Estimated by a model fitted to DFT

VTc(111) (Pm-3m) on B(10-11) (R-3m) by surrogate r²SCAN+rVV10 (remark: this method failed a lab check: work of separation) -> interface separation energy 4.45 J/m²
Pnma LaAsTe(101) on I4/mmm Ba2ZrO4(001) by surrogate r²SCAN+rVV10 -> interface separation energy 0.85 J/m²